Surrogate-model predictions

Compound	System	Theory	Binding energy of the pair in charge state +1 [eV]
monoclinic HfO2	B_Hf-La_Hf pair	ML-predicted HSE06	1.91